Machine-learning estimates, not calculations

With surrogate HSE06, we obtain for Cl on the Si sublattice adjacent to one Cu atom in an interstitial position in 4H-SiC (remark: shallow levels aren't counted) a +4/+3 charge-state transition energy above the VBM of 0.23 eV.

With ML-estimated HSE06, we obtain for the As_O-F_i complex in monoclinic ZrO2 (remark: shallow levels aren't counted) a +5/+4 level, VBM-referenced of 0.52 eV.

With surrogate HSE06, we obtain for Re on Hf's site next to Ta on Hf's site in monoclinic HfO2 (remark: shallow levels aren't counted) a +1/0 ionization level above the VBM of 4.41 eV.

Calculations on interstitial Be next to interstitial H in β-Ga2O3 with ML-estimated HSE06 (remark: shallow levels aren't counted) yield a ε(+3/+1) referenced to the valence band edge of 3.56 eV.

Calculations on an extra K atom between lattice sites and Ge substituting for Al side by side in alpha-Al2O3 (space group R-3c) with ML-estimated HSE06 (remark: shallow levels aren't counted) yield a thermodynamic charge transition level (+2/0) from the valence band of 5 eV.

Calculations on a Zr-on-Al substitution paired with vanadium at an interstitial site in wurtzite AlN with ML-HSE06 (remark: shallow levels aren't counted) yield a (+1/+2) thermodynamic transition level above the valence band edge of 3.3 eV.

With estimated HSE06, we obtain for substitutional iron on the gallium sublattice paired with niobium at a gallium site in InGaZnO4 (space group P2/m) (an ordered alloy) (remark: shallow levels aren't counted) a transition level for +2/+1 relative to the VBM of 1.89 eV.

Calculations on interstitial F next to interstitial Ni in bixbyite In2O3 (space group Ia-3) with ML-HSE06 (remark: shallow levels aren't counted) yield a ε(+1/0) above the valence band maximum of 2.43 eV.